Rough figures, taken from calculations and perturbed at random

## ferroelectric orthorhombic hafnium dioxide, C<sub>O</sub>
approximate HSE06 results
trap level E<sub>t</sub> − E<sub>v</sub> (+3/+2): 2.73 eV